Surrogate-model predictions

According to ML-estimated HSE, Be(Si)-Hf(Si) in sinoite (disilicon dinitride oxide) (remark: shallow levels aren't counted) has a (2−/−) thermodynamic transition level below the conduction band edge of 4.7 eV.
According to estimated HSE, Ta(Hf)-Crᵢ in m-hafnium dioxide has a pair binding energy (positive = bound) for (Ta(Hf)–Crᵢ)⁰ from Ta(Hf)⁰ + Crᵢ⁰ of 0.56 eV.
At the ML-estimated HSE level, Be(La)-Si(La) in A-type lanthanum(III) oxide (remark: shallow levels aren't counted) shows a (0/2+) thermodynamic transition level above the valence band edge of 1.12 eV.
At the ML-estimated HSE level, Cd on B's site next to S on N's site in BN in F-43m shows a pair binding energy (positive = bound) for (Cd(B)–S(N))⁰ from Cd(B)⁻ + S(N)⁺ of 0.62 eV.
According to estimated HSE, Sr(Zr)-Nᵢ in monoclinic zirconium oxide in P2₁/c, monoclinic has a pair binding energy (positive = bound) for (Sr(Zr)–Nᵢ)⁰ from Sr(Zr)²⁻ + Nᵢ²⁺ of 1.44 eV.
At the ML-HSE level, Ge(Ga)-W(Ga) in beta-gallia in C2/m, monoclinic shows a pair binding energy (positive = bound) for (Ge(Ga)–W(Ga))⁺ from Ge(Ga)⁺ + W(Ga)⁰ of -0.05 eV.
According to ML-HSE, La on Si's site next to interstitial C in 4H-SiC in P63mc has a pair binding energy (positive = bound) for (La(Si)–Cᵢ)²⁺ from La(Si)⁰ + Cᵢ²⁺ of 1.52 eV.
According to ML-predicted HSE, B(Ti)-Ta(Ti) in rutile (titania) (remark: shallow levels aren't counted) has a (+/2+) thermodynamic transition level above the valence band edge of 0.37 eV.
According to ML-HSE, La(Al)-S(O) in theta-aluminium oxide has a pair binding energy (positive = bound) for Fermi level in the middle of the gap of 0.23 eV.
At the ML-estimated HSE level, Ca(Si)-Liᵢ in quartz (silicon dioxide) in P3₂21, trigonal (remark: shallow levels aren't counted) shows a (0/+) thermodynamic transition level above the valence band edge of 1.46 eV.
According to estimated HSE, Cu(Mo)-Zr(Mo) in 2H-molybdenum(IV) sulfide has a pair binding energy (positive = bound) for neutral defects of 0.72 eV.
At the estimated HSE level, Te(N)-Y(Ga) in wurtzite gallium(III) nitride shows a pair binding energy (positive = bound) for (Te(N)–Y(Ga))²⁺ from Te(N)²⁺ + Y(Ga)⁰ of 0.17 eV.